Estimates for ideal, clean interfaces

According to ML-estimated r²SCAN+rVV10, ZnSnO<sub>3</sub> (11-20) (R3c)/MgF<sub>2</sub> (100) (P4<sub>2</sub>/mnm) has an interface separation energy of 2.08 J m-2.

According to ML-estimated r²SCAN+rVV10, Fm-3m RbCl(110) on I41/amd HfSiO4(101) has an interface separation energy of 1.16 J m-2.

At the ML-estimated r²SCAN+rVV10 level, GeTe (110) (Fm-3m)/Rb<sub>2</sub>P<sub>3</sub> (111) (Fmmm) shows an interface separation energy of 0.49 J m-2.

At the ML-estimated r²SCAN+rVV10 level, Sc(0001) on TaSi2(11−21) (C40 structure) (remark: this method has passed no lab check, and failed one on pairs that react) shows a work of interfacial separation per unit area of 3.93 J m-2.

According to ML-estimated r²SCAN+rVV10, P63/mmc TiSe(10-10) on I4/mmm Ca4Sb2O(001) (remark: this method failed a lab check: work of separation) has an interface separation energy of 0.45 J m-2.

At the ML-estimated r²SCAN+rVV10 level, V<sub>3</sub>Ge (100) (Pm-3n)/Au (100) (Fm-3m) shows an interface separation energy of 3.33 J m-2.

At the ML-estimated r²SCAN+rVV10 level, ZnWO<sub>4</sub> (010) (P2/c)/SiO<sub>2</sub> (10-11) (P3<sub>2</sub>21) shows an interface separation energy of 1.64 J m-2.

At the ML-estimated r²SCAN+rVV10 level, P63/mmc Cr2AlC(10-10) on Fm-3m TbAs(100) shows an interface separation energy of 1.36 J m-2.